Machine-learning estimates, not calculations

rutile RuO2(110) on a cubic TiRu(100) substrate
functional: surrogate r2SCAN+rVV10
work of separation: 6.51 J/m²

tetragonal FePt(001) on a tetragonal TiAlN2(001) [rock salt (100)] substrate
functional: surrogate r2SCAN+rVV10
work of separation: 2.83 J/m²

D022 NbGa3(001) on a cubic YNiBi(110) substrate
functional: surrogate r2SCAN+rVV10
remark: this method failed a lab check: work of separation
work of separation: 2.13 J/m²

fluorite CaF2(110) on a tetragonal Cu2HgGeS4(110) substrate
functional: surrogate r2SCAN+rVV10
work of separation: 0.42 J/m²

P6/mmm ThNi2(10-10) on P-1 CaGe2O5(10-1)
functional: surrogate r2SCAN+rVV10
remark: this method failed a lab check: work of separation
work of separation: 2.62 J/m²

monoclinic Al2Ge2O7(11-1) on a pyroxene-type BiGaO3(100) substrate
functional: surrogate r2SCAN+rVV10
work of separation: 1.25 J/m²

Fd-3m MgCu2(110) on F-43m BeS(110)
functional: surrogate r2SCAN+rVV10
remark: this method failed a lab check: work of separation
work of separation: 1.05 J/m²

fcc Ac(111) on a hexagonal MoTe2(0001) substrate
functional: surrogate r2SCAN+rVV10
remark: this method failed a lab check: work of separation
work of separation: 1.11 J/m²